Estimated by a model fitted to DFT

Q: What does surrogate r2SCAN+rVV10 give for the MnF$_{2}$(100)/TeO$_{3}$(0001) interface?
A: The work of separation is 1.04 J/m².

Task: estimate the surrogate r2SCAN+rVV10 result for the Sr$_{3}$BiN(110)/K$_{2}$Te(111) interface.
Answer: work of separation 0.48 J/m²

Task: estimate the surrogate r2SCAN+rVV10 result for P6/mmm LaCu2(0001) on Pnma InSbS3(001) (remark: this method failed a lab check: work of separation).
Answer: work of separation 2.26 J/m²

Q: What does surrogate r2SCAN+rVV10 give for the Hf$_{3}$Ge$_{2}$(110)/SrF$_{2}$(111) interface (remark: this method failed a lab check: work of separation)?
A: The work of separation is 0.98 J/m².

Q: What does surrogate r2SCAN+rVV10 give for I4/mcm W5Si3(110) on P63/m Nb3S4(10-10)?
A: The work of separation is 2.08 J/m².

Q: What does surrogate r2SCAN+rVV10 give for the WSe$_{2}$(0001)/LiBr(100) interface?
A: The work of separation is 0.27 J/m².

Task: estimate the surrogate r2SCAN+rVV10 result for Fd-3m YPt2(111) on I4/mmm NbPd3(112).
Answer: work of separation 3.81 J/m²

Task: estimate the surrogate r2SCAN+rVV10 result for I41/a BaMoO4(001) on I-42m Cu2CdSnS4(001).
Answer: work of separation 0.52 J/m²

Task: estimate the surrogate r2SCAN+rVV10 result for R-3m Bi2Se3(0001) on R-3 ZnGeO3(0001).
Answer: work of separation 0.38 J/m²

Q: What does surrogate r2SCAN+rVV10 give for the GeS(100)/SrMg$_{2}$Sb$_{2}$(10-11) interface?
A: The work of separation is 0.52 J/m².

Task: estimate the surrogate r2SCAN+rVV10 result for the NiSi(011)/monoclinic MoTe$_{2}$(001) interface.
Answer: work of separation 0.82 J/m²

Q: What does surrogate r2SCAN+rVV10 give for F-43m NbRuSb(100) on F-43m ZnTe(110)?
A: The work of separation is 1.03 J/m².

Task: estimate the surrogate r2SCAN+rVV10 result for R-3m PtCoO2(01-12) on Fm-3m NdTe(100).
Answer: work of separation 2.16 J/m²

Task: estimate the surrogate r2SCAN+rVV10 result for the Cd(0001)/ScB$_{12}$(110) interface.
Answer: work of separation 1.67 J/m²

Q: What does surrogate r2SCAN+rVV10 give for the Ta$_{2}$Se$_{3}$(10-1)/Ti$_{3}$Se$_{4}$(10-10) interface?
A: The work of separation is 1.3 J/m².

Q: What does surrogate r2SCAN+rVV10 give for the InP(110)/K$_{2}$Pt(110) interface?
A: The work of separation is 1.03 J/m².

Q: What does surrogate r2SCAN+rVV10 give for the tetragonal MoO$_{2}$(100)/YSi(111) interface?
A: The work of separation is 2.14 J/m².

Q: What does surrogate r2SCAN+rVV10 give for the Ni$_{3}$Sn$_{4}$(100)/Au(111) interface?
A: The work of separation is 2.47 J/m².

Task: estimate the surrogate r2SCAN+rVV10 result for the ScSb(100)/MgSb$_{2}$O$_{6}$(001) interface (remark: this method failed a lab check: work of separation).
Answer: work of separation 2.5 J/m²

Q: What does surrogate r2SCAN+rVV10 give for the AuSn(0001)/Ni(100) interface?
A: The work of separation is 3.04 J/m².

Q: What does surrogate r2SCAN+rVV10 give for the interface between La(001) and rock salt-type BaO(110) (remark: this method failed a lab check: a work of adhesion's change between two substrates)?
A: The work of separation is 1.44 J/m².

Q: What does surrogate r2SCAN+rVV10 give for the interface between Cd(0001) and β-YF3-type YF$_{3}$(111) (remark: this method failed a lab check: a work of adhesion's change between two substrates)?
A: The work of separation is 0.37 J/m².

Q: What does surrogate r2SCAN+rVV10 give for Pm-3n V3Sb(110) on Fm-3m ScSb(100)?
A: The work of separation is 2.62 J/m².

Q: What does surrogate r2SCAN+rVV10 give for the NbIr(100)/BeP$_{2}$(110) interface (remark: this method failed a lab check: work of separation)?
A: The work of separation is 3.29 J/m².